Neural-network predictions for materials that may not exist.

formula	symmetry	functional	elastic shear modulus [GPa]
MgZn6Ge2Ir3Pt	C2/m	ML-r²SCAN	54